Estimates, from a fitted model

For each compound: ML-estimated fundamental band gap [eV]; ML-estimated enthalpy of formation [eV/atom]; ML-estimated Debye temperature [K]; ML-estimated shear modulus [GPa]; ML-estimated average volume per atom [Å³]
Fe$_{2.98}$Ti$_{0.02}$O$_{4}$ 1.12 -1.7 524 59 10.16
Cs2Na0.96Ag0.04SmCl6 6.07 -2.5 185 11.1 31.7
Cd$_{0.15}$Hg$_{0.85}$Se 0.55 -0.29 151 15.0 28.1
K$_{6}$Be$_{8}$O$_{11}$ 5.61 -2.5 488 30.7 13.14
N$_{1.5}$Hg$_{6}$As$_{4}$Cl$_{6}$ 2.26 -0.42 147 12.2 24.4
PPbBrO$_{2}$ 3.49 -1.6 211 20.1 19.01
Cu$_{2}$WTeO$_{7}$ 2.51 -1.4 324 38.0 12.84
Cs$_{0.75}$Rb$_{0.25}$NaS 3.27 -1.3 208 12.1 29.8
FePSe$_{2.8}$S$_{0.2}$ 1.29 -0.33 200 17.6 22.4
Ag2MnSn0.57Si0.43S4 2.09 -0.57 218 16.6 22.3
KIn(IO$_{3}$)$_{4}$ 4.17 -0.73 217 16.3 16.20
CsBa$_{6}$Nb$_{5}$Te$_{2}$O$_{23}$ 3.53 -2.8 313 35.7 16.26
Fm-3m KRb2InCl6 4.64 -2.0 175 8.5 31.0
NaI$_{0.25}$Br$_{0.75}$ 6.13 -1.8 197 10.4 28.9
La$_{3}$AsS$_{4.95}$O$_{0.05}$Br$_{2}$ 2.84 -1.9 232 21.4 26.0
RbCd2Nb3O10 3.42 -2.5 366 48.5 14.11
TlPSrSe$_{4}$ 2.12 -0.9 164 12.1 28.7
CsNa0.92K0.08P2Se8 2.25 -0.53 150 7.4 30.0
Ce$_{2}$AgBiS$_{5}$ 1.20 -1.5 242 28.1 23.5
LiSnSbS$_{5}$ 1.88 -0.60 243 17.0 22.7
Sr(AuS)2 (No. 141) 2.50 -0.9 147 14.0 24.2
Cu0.3Zn0.7O 2.24 -1.5 391 41.9 11.02
In$_{0.25}$Al$_{0.75}$P 2.40 -0.65 438 43.4 21.6
C2/m Dy$_{4}$Se$_{3}$S$_{4}$ 1.60 -2.1 239 29.2 24.2
InP0.87Sb0.13 1.04 -0.31 280 31.5 26.4
P6$_{3}$/m In$_{2}$B(VO$_{4}$)$_{3}$ 2.96 -2.3 384 30.3 13.68
Cr2Cd0.1Hg0.9S4 1.37 -0.77 247 30.9 19.10
In$_{0.99}$Al$_{0.01}$As$_{0.99}$P$_{0.01}$ 0.44 -0.30 244 28.7 27.8
Lu$_{3}$SbO$_{7}$ 4.71 -3.3 435 91 12.66
KZnSbO$_{4}$ 3.60 -1.8 323 26.3 15.61
V$_{2}$W$_{0.02}$Mo$_{0.98}$O$_{6}$ 0.47 -2.3 579 88 10.31
GaAs$_{0.24}$P$_{0.76}$ 2.13 -0.49 412 53 20.8